rhombohedral SrHo2C in R-3m by ML-r2SCAN+D4 → E_f -0.3 eV per atom
orthorhombic Li2LuO5 in Pbam by ML-r2SCAN+U → electron effective mass m* 2.3 m_0
amorphous Hf0.24Ge0.05As0.27Se0.44 by ML-r2SCAN+rVV10 (remark: a learned potential made the glass) → ΔE_form -0.8 eV per atom
tetragonal ZnPd2La3 in P4/mmm by ML-r²SCAN → compression modulus 64 GPa